MgCu₂O₄ (I4₁/a), iron incorporated on the magnesium sublattice by ML-r2SCAN with HSE06 band edges (remark: further charges may be stable) -> E_c − ε(+/0) 0.58 eV
Al3Fe2F15 (P4/mbm) by ML-r2SCAN+U -> conduction-band effective mass along c 26.2 m₀
Ag₂VMg (Cmcm), neutral vanadium vacancy, V-rich conditions by ML-DFT-r2SCAN -> formation energy before relaxation 1.34 eV
Ru₂Zr₃Ag (P4/mmm) by ML-DFT-r2SCAN -> fraction of incident sunlight absorbed by an opaque specimen 43.1 %
ZnTb₂S₄ (Pnma) by ML-DFT-r2SCAN -> minimum phonon thermal conductivity 0.627 W/m·K
K₃NbO₁₀S₂ (P2₁) by ML-DFT-r2SCAN -> peak electromechanical coupling k² of the shear thickness mode 1.2 %
TlKRbBr₃ (P2₁/m) by ML-DFT-r2SCAN -> r2SCAN E_g w/o SOC 3.73 eV
Ni₂₉Zn₉As₃P₆ (Fm3̄m) by ML-DFT-r2SCAN -> reflectivity for light of wavelength 633 nm 56.1 %
ErGa₃B₄O₁₂ (R32) by ML-DFT-r2SCAN -> largest piezoelectric energy harvesting (PEH) figure of merit 23.01 GPa
Al₂BeC₂ (R3m) by ML-DFT-r2SCAN -> ε_0 − ε_∞ 7.7
Nb₂Mn₄O₉ (Cc) by ML-r2SCAN+U and HSE06 -> maximum effective transverse piezoelectric coefficient e_31,f 1.07 C/m²
Mg3Pt2Ti (Pm) by ML-DFT-r2SCAN -> fraction of incident sunlight absorbed by an opaque specimen 39.3 %
Bi₂TmO₄Br (P4/mmm) by ML-DFT-r2SCAN -> E_b (electron polaron) 62 meV
BaMgCoSn2 (P4/nmm) by ML-DFT-r2SCAN -> cohesive energy per atom with spin-orbit coupling (SOC) 3.22 eV per atom
DyC₃P₂ (Pmmn) by ML-DFT-r2SCAN -> cell volume per atom 13.1 Å^3/atom
Au₅Pd₆In (Cmmm) by ML-DFT-r2SCAN -> maximum plasma frequency 5.62 eV